## a-P3Se97 (at.%)
ML-r²SCAN+rVV10 results
remark: a learned potential made the glass
elastic modulus (E): 11 GPa

## Al(111) on B-ended Mo2B(001) (CuAl2 structure)
ML-r²SCAN+rVV10 results
remark: this method failed a lab check
work of interfacial separation per unit area: 3.2 J m⁻²

## tetragonal Mg2Ti3VPd6 intermetallic (P4/mmm)
ML-r2SCAN results
compression modulus: 137 GPa

## orthorhombic thallium palladium telluride (Tl2PdTe2) (Pbam), (130) surface plane
ML-r²SCAN+rVV10 results
WF: 4.4 eV

## tetragonal lanthanum copper silver selenide (LaCuAg4Se4) (I-4)
ML-r2SCAN results
electron effective mass: 0.16 m₀

## InP/In0.4375Al0.5625As0.625P0.375 heterojunction grown on InAs0.75P0.25(001)
ML-HSE06 + spin-orbit coupling results
remark: this method failed a lab check
VBO (InP − In0.4375Al0.5625As0.625P0.375): -0.1 eV

## (110) cubic double perovskite barium zinc tungstate surface
ML-r²SCAN+rVV10 results
ionization potential: 5.9 eV

## Ru (P63/mmc), dilute Th solute
ML-r2SCAN results
solution enthalpy referenced to the pure solute element: 1.9 eV

## trigonal GeInTe3 (P-31m)
ML-r²SCAN+rVV10 results
εs: 18

## Y2Hf3Mg4Rh9 (P3m1), (10-11) surface
ML-r2SCAN results
WF: 3.6 eV

## triclinic rubidium tin lead fluoride (Rb2Sn3PbF12) (P1)
ML-r²SCAN+rVV10 results
predicted band-gap energy: 4.1 eV

## SrMg9Ti3 (C2/m), (010) surface
ML-RPBE results
RPBE adsorption energy of OOH: 1.8 eV

## tetragonal Ag2La2O2SeTe (P4mm), F-for-Se substitution (F_Se)
ML-HSE06 results
remark: further charges may be stable
charge-state transition level (0/-) referenced to the VBM: 1.0 eV

## RhPb–Si(111) interface, with O segregation
ML-r2SCAN results
specific interfacial energy: -1.6 J m⁻²

## Sb(0001) on Sb2O3(100) (valentinite structure)
ML-r²SCAN+rVV10 results
remark: this method failed a lab check
work of interfacial separation per unit area: 0.2 J m⁻²

## tetragonal Fe9Sn3Pt9Au intermetallic (P-421m)
ML-r2SCAN results
intraband plasma frequency: 4.6 eV